| crystal | space group | case | method | remark | result |
|---|---|---|---|---|---|
| Y21Ga9Ge4Pd5 | No. 6 | - | ML-r²SCAN | - | cohesive energy including spin-orbit coupling 4.56 eV per atom |
| K2ScGaCl6 | R-3 | - | ML-r2SCAN+rVV10 shifted to the HSE06 gap | - | α_direct at λ = 589 nm 0.0 per μm |
| HgInPSe | Pmn21 | at 300 K | ML-r2SCAN+rVV10 | - | lattice thermal conductivity at a grain size of 100 nm 0.95 W m⁻¹ K⁻¹ |
| I4/mcm Zr2Ni(110) on P42/mnm SnO2(100) | - | - | ML-r2SCAN+rVV10 with HSE06 band edges | this method failed a lab check | Schottky barrier Φ_p 3.51 eV |